Crystal  Symmetry  Case  Method  Remark  Result
orthorhombic AuBr$_4$K  Pnn2  -  ML-r²SCAN and r²SCAN+rVV10  -  low-frequency dielectric constant 6.12
amorphous germanium-silicon-selenium (32 at.% Ge, 3 at.% Si and 65 at.% Se)  -  -  ML-r²SCAN+rVV10  a learned potential made the glass  elastic modulus (E) 16.7 GPa
In0.875Ga0.125As/In0.9375Ga0.0625P on InP(001)  -  -  ML-HSE06+SOC  this method failed a lab check  conduction band step from the first layer to the second layer 0.46 eV
orthorhombic Au$_3$LaSi$_2$ (101)  Pnma  -  ML-r2SCAN  -  specific surface energy 0.93 J/m²
orthorhombic Mo$_3$N$_8$Zr$_6$  Cmc2$_1$  -  ML-r2SCAN  -  ΔE$_f$ -1.51 eV per atom
Ag2PSe3  P212121  Bi on Se's site, in the growth that favours it most  ML-r²SCAN with HSE06 band edges  further charges may be stable  defect formation enthalpy with the Fermi energy at midgap 1.57 eV
orthorhombic KLu$_2$SbSe$_5$  Cmme  -  ML-r²SCAN+rVV10  -  ΔE$_f$ -1.51 eV per atom
Hf3Te4  P63/m  -  ML-r2SCAN  -  direction-averaged coefficient of linear thermal expansion (CLTE) at room temperature 10.4 ppm/K
amorphous Ti-doped La$_2$O$_3$ (17 cation % Ti)  -  -  ML-r²SCAN with HSE06's shift  a learned potential made the glass; this method failed a lab check  predicted Tauc gap 4.68 eV
amorphous As$_3$Se$_7$  -  -  ML-HSE06  a learned potential made the glass  predicted bandgap without tail states 2.17 eV
hexagonal Al$_3$C$_2$CaN (10-10)  P6$_3$/mmc  -  ML-PBEsol  -  E$_{vac}$ − E$_{VBM}$ 3.45 eV
tetragonal GaNi$_2$Zr$_2$  P4/mbm  -  ML-r2SCAN  -  B$_0$ 145 GPa
Sr7Al8SeO18  I-43m  -  ML-HSE06  -  predicted band gap E$_g$ 3.95 eV
monoclinic Ir$_3$La$_3$Si  C2/m  V$_\text{La}^{0}$, La-rich  ML-r2SCAN  -  defect formation energy 3.00 eV
orthorhombic Ga$_2$Ge$_4$N$_8$Si$_3$ (110)  Pccm  -  ML-r2SCAN  -  E$_{vac}$ − E$_{VBM}$ 4.93 eV
InTeSe  P-1  -  ML-r²SCAN+rVV10  without LO-TO splitting  maximum zone-center phonon frequency (no LO-TO splitting) 201 cm^-1